amorphous Si–Sr–Mg–O (20.6 at.% Si, 15.1 at.% Sr, 4 at.% Mg and 60.3 at.% O) | ML-r2SCAN+rVV10 (remark: a learned potential made the glass) | volumetric mass density 3.41 g cm⁻³
MgMo₆S₈ (P1̄), neutral V_Mg, Mg-rich growth conditions | ML-DFT (r2SCAN) | energy of formation 2.97 eV
Ti (P63/mmc), dilute Ru solute | ML-DFT (r2SCAN) | enthalpy of dissolution of the solute from its elemental form -0.23 eV
Sr₅Al₂Sb₆ (Pbam), (110)-oriented surface | ML-r2SCAN+rVV10 | surface formation energy 0.71 J/m²
Tl₂GeS₃ (Cmc2₁) | ML-DFT (r2SCAN) | hole mass 0.85 m_e
DySbTe₃ (R3m) | ML-r2SCAN+U+rVV10 | elastic shear modulus 20.3 GPa
layered boron nitride-type boron nitride (0001)–nickel monoaluminide (110) interface | ML-r2SCAN+rVV10 (remark: this method failed a lab check) | work of separation 0.33 J/m²
PdCoO2 on GaSb(110) | ML-DFT (r2SCAN) | interface energy E_int -1.81 J/m²
Sc₃RuB₃ (Pnma), Ru_B–B_Ru double antisite, charge: 0 | ML-DFT (r2SCAN) | energy required to interchange two atoms on nearby lattice sites 1.78 eV
Be8Si3 (Ibam), (021) surface | ML-DFT (r2SCAN) | work function Φ 4.36 eV
I4/mcm Nb5Si3(110) on Pnma GdAlO3(100) | ML-r2SCAN+rVV10 with HSE06 band edges (remark: this method failed a lab check; 4f levels left out) | n-type barrier height 2.47 eV
TaMnTe₃ bilayer | ML-r2SCAN+rVV10 (remark: this method failed a lab check) | work of separation 0.327 J/m²